# Estimates from a network trained on simulations for materials that may not exist (not simulated directly)

ML-r2SCAN run on Ta14Ni3Te4Rh3 (P422), (112) surface finished: r²SCAN adsorption energy of O = -2.71 eV
ML-RPBE run on orthorhombic BMn₃O₁₀Sn₄ (Amm2, no. 38), (010) facet finished: DFT-RPBE adsorption energy E_ads of O = 1.18 eV
ML-RPBE run on monoclinic Bi₈Ge₂P (C2/m, no. 12), (201) facet finished: OH adsorption energy (RPBE) = 0.21 eV
an ML model of the study of adsorption in HSE06+D4 (starting from r2SCAN+rVV10's structures) run on Na21Li8Ag3Te16 (Fm-3m), (211) surface finished: ΔE_ads of S (HSE06-D4) = -0.66 eV